Task: estimate the ML-r²SCAN+rVV10 with HSE06 band edges result for a cubic KMnF3(100)/orthorhombic BaPdS2(110) junction.
Answer: valence offset (film less substrate) -1.72 eV

Q: What does ML-r2SCAN meta-GGA give for Ca4CdF10 (R-3m)?
A: The formation energy is -3.81 eV/atom.

Task: estimate the ML-r2SCAN meta-GGA result for BaPd2Cu3 (P6/mmm).
Answer: plasma energy in r2SCAN 4.62 eV

Q: What does ML-r2SCAN meta-GGA give for Ba2Sr13 (P-1)?
A: The bulk modulus is 11.0 GPa.

Task: estimate the ML model of a dielectric-dependent hybrid + spin-orbit coupling result for a β-Al0.25In0.25Ga1.5O3/β-(In0.125Ga0.875)2O3 heterostructure grown on β-AlIn0.25Ga0.75O3(001) (remark: this method failed a lab check).
Answer: electron barrier from the first layer into the second -0.18 eV

Task: estimate the ML-r2SCAN meta-GGA result for amorphous 31.6Ta2O5·52.6SiO2·15.8ZrO2 (remark: a learned potential made the glass).
Answer: static dielectric constant 10.6

Q: What does ML-r2SCAN meta-GGA give for Co in dilute solid solution in Ti (titanium) (P6_3/mmc)?
A: The heat of solution from its element is 0.61 eV.

Q: What does ML-r²SCAN+rVV10 with HSE06 band edges give for Fe(110) on BN(0001) (layered boron nitride structure)?
A: The electron barrier is 2.75 eV.

Q: What does ML-r2SCAN meta-GGA give for Ca2Ge3O8 (C2/m)?
A: The electron effective mass is 0.40 m_e.

Task: estimate the ML-r2SCAN meta-GGA result for amorphous 63.9SiO2·19.7La2O3·16.3Y2O3 (remark: a learned potential made the glass).
Answer: formation energy -3.40 eV/atom

Task: estimate the ML-r²SCAN+rVV10 result for Sr8Bi3SbTe2 (Pm) (at 300 K).
Answer: isotopically pure lattice thermal conductivity 0.88 W/(m K)

Task: estimate the ML model of a learned potential result for a-Si0.8Mg0.2O1.332N0.312.
Answer: density 2.52 g/cm³